Approximate values from a learned model for possibly hypothetical materials (not simulated directly):

When amorphous Co₈₆Fe₉Ni₅ alloy is calculated with ML-r2SCAN (remark: a learned potential made the glass), the formation energy is 0.1 eV/atom.

When monoclinic La₄TiPtTe₂ (lanthanum titanium platinum telluride) (P2/m) is calculated with ML-r2SCAN+rVV10, the shear modulus is 25 GPa.

We ran ML-r2SCAN+rVV10 on amorphous 78CaO–22Al₂O₃ (mol%) (remark: a learned potential made the glass) and found that its density is 3.0 g/cm³.

When SrSi2B2O8 (Pnma) is calculated with ML-r2SCAN, the electronic permittivity by r2SCAN is 2.7.

When monoclinic C₈H₇N₃OS (P2₁/c) is calculated with ML-r2SCAN, the mean lattice thermal conductivity with one isotope of each element at 300 K by the Boltzmann equation in r2SCAN is 1.5 W/(m K).

When trigonal NaTb(SSe₄)₂·H₂Se (P3₁21) is calculated with ML-r2SCAN, the hole mass is 2.1 m_e.

When tetragonal Ca₂Rh₃IrGa₄ intermetallic (P4̄m2) is calculated with ML-r2SCAN, the plasma frequency is 3.8 eV.

When triclinic Ca₂MnNbO₆ (calcium manganese niobium oxide) (P1̄) is calculated with ML-r2SCAN+U, the shear modulus is 81 GPa.

When the (112̄0) surface of rhombohedral PtO₃ (platinum oxide) (R3̄c) is calculated with ML-r2SCAN, the adsorption energy of CH3 by r2SCAN is -0.5 eV.

When monoclinic Cs₂La₂Cd₃SF₁₂(010) surface (Cm) (from the bulk band edges) is calculated with ML-r2SCAN, the ionization potential is 5.5 eV.

We ran ML-r2SCAN on a learned potential's paths on nickel vacancy hopping in L12 Ni₃Au (path: the easiest) and found that its migration barrier is 1.0 eV.

We ran ML-r2SCAN on the (010) surface of NpSbS5 (C2/c) and found that its ionization potential is 5.7 eV.

We ran ML-RPBE on orthorhombic Ga₄Sb₂O₉(001) surface (Pbam) and found that its adsorption energy of H by RPBE is 1.0 eV.

When K2HPO3 (Pnma) is calculated with ML-r2SCAN, the mean electron mass is 1.6 electron masses.

When monoclinic K₄Fe₃HgTeSe₄ (Cm) is calculated with ML-r2SCAN and r2SCAN+rVV10, the static permittivity is 10.

When hexagonal SnSe (tin selenide) (P6₃mc) is calculated with ML-r2SCAN+rVV10 (remark: without LO-TO splitting), the top optical phonon is 181 cm⁻¹.

We ran ML-r2SCAN on orthorhombic LaCu₂InO₅ (lanthanum copper indium oxide) (Pnma) and found that its electronic permittivity is 5.7.

When Al₃Sc (111) bonded to LaB₆ (111) (calcium hexaboride type) is calculated with ML-r2SCAN+rVV10 (remark: this method failed a lab check), the work of separation is 1.7 J/m².

When Sr4Sn5Si4O22 (C2/m) is calculated with ML-r2SCAN, the static permittivity is 10.

When monolayer GaTe on Re(10-10) is calculated with ML-r2SCAN+rVV10 with HSE06 band edges (remark: this method failed a lab check), the electron barrier is 0.9 eV.

We ran ML-r2SCAN on the (001) surface of monoclinic Sr₂FeRuO₆ (strontium iron ruthenium oxide) (P2₁/c) and found that its surface energy is 1.3 J/m².

When triclinic LiMnV₃Pb₂O₁₁ (P1̄) is calculated with ML-r2SCAN+U, the energy of formation is -2.2 eV per atom.

We ran ML-r2SCAN+rVV10 with HSE06 band edges on tetragonal TiH₂ (101)/rhombohedral InSe (0001), coincidence cell 2 (remark: this method failed a lab check) and found that its electron barrier is -0.2 eV.

When a TaS₂/AlGaSb₂ (001) Schottky junction is calculated with ML-r2SCAN, the interface energy is 0.0 J/m².

When I4/mcm CuAl2(101) on F-43m GaAs(111)A, fit 2 is calculated with ML-r2SCAN+rVV10 (remark: this method failed a lab check), the work of separation is 1.5 J/m².

We ran ML-r2SCAN with HSE06 band edges on aluminum on the beryllium site (Al(Be)) in monoclinic Be₂Si₂As₃P (C2) (remark: further charges may be stable) and found that its transition level above valence band (+1/0) is 1.5 eV.

When orthorhombic C₈H₇N₃S₂(100) surface (P2₁2₁2₁) is calculated with ML-r2SCAN+rVV10, the surface energy is 0.1 J/m².

When cubic ZnS (110)/cubic CdS (100) is calculated with ML-r2SCAN+rVV10 with HSE06 band edges, the valence offset (film less substrate) is 0.0 eV.

We ran ML-r2SCAN on orthorhombic Mg₃FeIrPd₁₅ intermetallic (Fmmm) and found that its bulk modulus is 165 GPa.

We ran ML-r2SCAN+U on Ba3Mn2WO9 (P63/mmc) (remark: without LO-TO splitting) and found that its top optical phonon is 805 cm⁻¹.

We ran ML-r2SCAN+rVV10 with HSE06 band edges on hexagonal CdS (112̄0)/cubic CdTe (111)B and found that its valence offset (film less substrate) is -0.9 eV.

We ran ML-r2SCAN+rVV10 on tetragonal Cu₂Zn₃S₄ (copper zinc sulfide) (P4₁2₁2) (remark: without LO-TO splitting) and found that its top optical phonon is 372 cm⁻¹.